These calculated values have been blurred a little, so none is exact.

Q: What is the approximate HSE06 trap depth E_c − E_t (+2/0) for a pair made of a H interstitial defect and a N atom occupying an O lattice site in hafnium silicate (I4_1/amd, #141)? A: 5.79 eV.
The approximate HSE06 data give the trap depth E_c − E_t (-1/-2) for a pair made of a vacant As site and an In atom occupying a Ga lattice site in zinc blende gallium arsenide (F-43m, #216) as about 0.0 eV.
The table lists the approximate HSE06 trap depth E_c − E_t (+1/0) for Al on Zn's site next to interstitial F in InGaZnO4 (P2/m, an ordered alloy) (remark: the host may rearrange around Al_Zn–F_i(+1)) as about 1.72 eV.
For a pair made of a Ta atom occupying a Hf lattice site and a Si atom occupying a Hf lattice site in monoclinic hafnium oxide (remark: some electrons of Si_Hf–Ta_Hf(-2) may be the host's own), approximate HSE06 gives the trap depth E_c − E_t (-1/-2) as -0.23 eV.
[approximate HSE06] The trap depth E_c − E_t (0/-1) for a pair made of a Mg atom occupying a Hf lattice site and an In atom occupying a Hf lattice site in monoclinic hafnium oxide (remark: the host may rearrange around In_Hf–Mg_Hf(0)) is 4.76 eV.
According to approximate HSE06, the trap depth E_c − E_t (0/-1) for N on As's site next to Sn on Ga's site in zinc-blende GaAs (F-43m) equals 0.4 eV.
The approximate HSE06 data give the trap depth E_c − E_t (+2/+1) for Zr on Ga's site next to a vacancy of Ga in β-Ga2O3 (C2/m) (remark: Zr_Ga–v_Ga(+2) can rearrange into a lower defect; the host may rearrange around Zr_Ga–v_Ga(+2); the host may rearrange around Zr_Ga–v_Ga(+1); Zr_Ga–v_Ga can rearrange into a lower defect) as about 3.59 eV.
Using approximate HSE06, we find that the trap depth E_c − E_t (+2/+1) for a pair made of a N atom occupying an O lattice site and a F atom occupying an O lattice site in o-hafnium oxide (Pca2_1, #29) is about 4.11 eV.
For the trap depth E_c − E_t (-1/-2) for Ta on Hf's site next to interstitial O in HfZrO4 (Pc, an ordered alloy), the approximate HSE06 value is about 0.9 eV.
For a pair made of a Mg atom occupying an Al lattice site and a Hf atom occupying an Al lattice site in θ-alumina (C2/m, #12), the approximate HSE06 trap depth E_c − E_t (+1/0) is about 5.84 eV.
Applied to a pair made of a vacant B site and a Be atom occupying a B lattice site in boron nitride (F-43m, #216) (remark: Be_B–v_B can rearrange into a lower defect), approximate HSE06 gives the trap depth E_c − E_t (-1/-2) as about 3.1 eV.
The trap depth E_c − E_t (-1/-3) obtained with approximate HSE06 for a pair made of a H interstitial defect and a Mg atom occupying a Hf lattice site in polar orthorhombic hafnium oxide (Pca2_1, #29) is 1.77 eV.
Turning to W on Hf's site next to interstitial H in HfZrO4 (Pc, an ordered alloy), the approximate HSE06 trap depth E_c − E_t (0/-1) amounts to about 1.53 eV.
For a Ti atom occupying a Hf lattice site in hafnium oxide (Pca2_1, #29), approximate HSE06 gives the trap depth E_c − E_t (0/-1) as about 2.35 eV.
